Approximate values: calculated results with some random noise added.

The entry for a vacancy of Al next to a vacancy of O in alpha-Al2O3 (R-3c) records the approximate r2SCAN meta-GGA ε(2-/-) − E$_v$ as 4.1 eV.
In this work, the valence-band edge of MgPSe$_3$ above that of PtSSe for a PtSSe/MgPSe$_3$ heterobilayer (remark: this method failed a lab check: barrier for holes) at the approximate r²SCAN+rVV10 with HSE06 band edges level is -0.6 eV.
The predicted (0 0 1) in-plane migration barrier for diffusion of interstitial Fe in AlN (q=0, unpaired electrons: 2) (remark: 2 of the search's elastic bands or relaxations gave no result, which could hide a lower path), using approximate HSE06 hybrid DFT, is about 1.1 eV.
Our approximate HSE06 hybrid DFT estimate of the binding energy of the complex for neutral defects (energy cost of separating the pair) for F at the O position adjacent to Al at the Sn position (F$_{\mathrm{O}}$–Al$_{\mathrm{Sn}}$) in cassiterite (SnO$_2$) is 3.50 eV.
Note that the approximate r2SCAN meta-GGA migration barrier in all three dimensions for diffusion of Sc-site Be via Sc vacancies in Sc$_2$O$_3$ (Ia-3, #206, bixbyite, q=-4) (remark: The guest and the vacancy have formal charges of one sign, so they may repel, and be kept together only by the definition) is about 2.36 eV.
Question: For Cd at the In position adjacent to C at the P position (Cd$_{\mathrm{In}}$–C$_{\mathrm{P}}$) in InP (remark: C_P–Cd_In can rearrange into a lower defect), what is the ε(2-/-) − E$_v$ in approximate HSE06 hybrid DFT? Answer: 0.6 eV.
Method: approximate HSE06 hybrid DFT; property: E$_c$ − ε(3+/4+); structure: N at the O position adjacent to Lu at the Hf position (N$_{\mathrm{O}}$–Lu$_{\mathrm{Hf}}$) in monoclinic HfO$_2$ (P2$_1$/c, #14) (remark: the host may rearrange around Lu_Hf–N_O(+4); the host may rearrange around Lu_Hf–N_O(+3)); value: about 4.4 eV.
Entry for C incorporated on the As sublattice at the In$_{0.5}$Al$_{0.5}$As-on-In$_{0.5}$Ga$_{0.5}$As(001) interface (at a coverage of 1.44 × 10¹⁴ atoms cm⁻²): approximate HSE06 hybrid DFT energy at the As site in bulk In$_{0.5}$Ga$_{0.5}$As relative to the main interface site = 0.20 eV.
The ε(-/0) − E$_v$ obtained with approximate PBE0 for Hf on Y's site next to a vacancy of O in cubic Y2O3 (Ia-3) is about 5.82 eV.
With the approximate HSE06 + SOC functional, the segregation energy relative to the bulk for the amorphous Ti$_{0.33}$(Si,Ge)0.67 contact to Si$_{0.5}$Ge$_{0.5}$ with Ge replaced by P at film site 5 (neighbouring atoms 3 Ti, 2 Ge and 1 Si, sample 4) works out to about -1.56 eV.
The short answer is that the approximate r2SCAN meta-GGA highest saddle-point energy for solute jumps for diffusion of Zn-site Na via Zn vacancies in ZnO (q=-3) (remark: The guest and the vacancy have formal charges of one sign, so they may repel, and be kept together only by the definition) is about 0.17 eV.
Result for diffusion of Si-site B via Si vacancies in SiC (P6$_3$mc, #186, 4H, q=0, unpaired electrons: 1), approximate HSE06 hybrid DFT level, (0 0 1) in-plane migration barrier: about 6.80 eV.
We consider Zn at the Sn position adjacent to In at the Sn position (Zn$_{\mathrm{Sn}}$–In$_{\mathrm{Sn}}$) in rutile SnO$_2$ (remark: the host may rearrange around In_Sn–Zn_Sn(-1)), for which the approximate HSE06 hybrid DFT binding energy of the complex for Fermi level in the middle of the gap (energy cost of separating the pair) is 0.19 eV.
Within the approximate r2SCAN meta-GGA approximation, the energy of segregation from the germanium interior to the interface for Pb_Ge or Pb_Si at the Si$_{0.5}$Ge$_{0.5}$/Ge(001) heterointerface (at a coverage of 1.55 × 10¹⁴ atoms cm⁻²) (remark: the alloy is an ordered stand-in) takes the value about -0.1 eV.
For a system consisting of the As-doped a-Mo$_{0.33}$Si$_{0.67}$/Si contact (sample 1, dopant on Si site 1 in plane 4, with 4 Si neighbors), the approximate r²SCAN (VASP, relaxed) segregation energy relative to the bulk is about -0.3 eV.
The approximate r²SCAN+rVV10 with HSE06 band edges value of the conduction-band edge of CaHI above that of ZnSb$_2$O$_6$ for CaHI(001) [P4/nmm] grown on ZnSb$_2$O$_6$(100) [P4$_2$/mnm] is about 3.56 eV.
We consider the c-BN(110)/Zn interface (remark: this method failed its lab check), for which the approximate r²SCAN with HSE06 band edges n-type barrier height is about 1.73 eV.
With approximate HSE06 hybrid DFT, the metastable E$_c$ − ε(+/2+) for a H interstitial adjacent to O at the P position (H$_{\mathrm{i}}$–O$_{\mathrm{P}}$) in GaP is about 0.83 eV.
